Surrogate-model predictions

P4/mmm NbRu(101) on P-6m2 WC(10-11) was studied in surrogate r2SCAN+rVV10, where its work of separation equals 4.81 J/m².
the monoclinic NbSe3(001)/cubic Mo3Si(110) interface was studied in surrogate r2SCAN+rVV10, where its work of separation equals 2.8 J/m².